# Output of a DFT surrogate for materials that may not exist

ML-r2SCAN+rVV10 gives an Ag(001) coating on NiSi(011) (remark: this method failed a lab check) a work of separation of 2.21 J m⁻².

ML-r2SCAN+rVV10 predicts that SiO2-GeO2-Ta2O5-TiO2 glass (33.1 mol% GeO2, 16 mol% TiO2 and 14.3 mol% Ta2O5, balance SiO2) (remark: a learned potential made the glass) has a modulus of elasticity of 64 GPa.

ML-r2SCAN+U gives V7Mg3Ge5O20 [C2/m] a ΔHf of -2.29 eV atom⁻¹.

ML-r2SCAN, quasi-harmonic to first order gives ZnPt3In2 [P6_3/mmc] a r2SCAN-calculated average linear thermal expansivity at room temperature of 11.3 ppm/°C.

ML-r2SCAN+rVV10 predicts that GeTe2 [Fdd2] (remark: without LO-TO splitting) has a highest Γ-point phonon frequency of 247 cm^-1.

ML-r2SCAN+U gives GaMn4O(AlO3)3 [Cm] a mh of 7.3 m₀.

ML-r2SCAN with HSE06's shift predicts that Sn0.86Si0.14O2 glass (remark: a learned potential made the glass; this method failed a lab check) has an estimated band gap energy by the Tauc method of 2.46 eV.

ML-r2SCAN gives the V_O^× defect in MnTaSr7Sb15O48 [P1] (at the O-rich extreme) a ΔEf of 2.53 eV.